LuCuO2 [R-3m] / ML-r²SCAN / average lattice thermal conductivity κL at 300 K without isotope scattering (Boltzmann transport equation, r2SCAN) 20.4 W/(m·K)
La4Y15Sc [P4/mmm], (103) face / ML-r²SCAN / surface energy 0.98 J/m²
CsH [P63/mmc] / ML-r²SCAN / formation energy per atom -0.25 eV/atom
Sr3ZrO5 [Pmc21], H interstitial defect / ML-DD-RSH-CAM (remark: further charges may be stable) / (+/0) defect level above the top of the valence band 4.68 eV
KTlSn2Se6S [I4/mcm] / ML-r²SCAN+rVV10 / effective hole mass 1.11 mₑ
Ru6Fe5Pd [Cmmm] / ML-r²SCAN / bulk modulus 228 GPa
Nb3Sr on amorphous SiO2 / ML-r²SCAN (remark: a learned potential made the glass; this method failed a lab check) / effective work function 2.93 eV
YHf3Fe4 [R3m] / ML-r²SCAN / bulk modulus 106 GPa
Rh2CaSe4 [C2/m] / ML-HSE / effective hole mass 0.88 mₑ
Zr2Pd4MgTi [P-3m1] / ML-r²SCAN / formation energy per atom -0.68 eV/atom
CaAlSiH [P3m1] / ML-r²SCAN (remark: without LO-TO splitting) / top zone-centre optical mode 1268 cm^-1
Y2Bi [I4/mmm], neutral vacancy on the Bi sublattice, Bi-rich / ML-r²SCAN+rVV10 / formation enthalpy 4.19 eV
In0.6875Al0.125Ga0.1875As0.875Sb0.125/InxAl1−xSb (x = 0.0625) heterojunction, pseudomorphic on GaSb(110) / ML-HSE06 + spin-orbit coupling (remark: this method failed a lab check) / conduction band lineup (second layer measured from the first layer) 1.27 eV
amorphous W0.63Co0.12Hf0.08B0.17 / ML-r²SCAN (remark: a learned potential made the glass) / mass density 16.20 g/cm3
PbSn2GeTe4 [R3m] / ML-r²SCAN+rVV10 / effective mass of electrons 0.195 mₑ
Li6BaSn2Ti6O20 [R-3], neutral O vacancy, O-rich / ML-r²SCAN+U / formation enthalpy 4.40 eV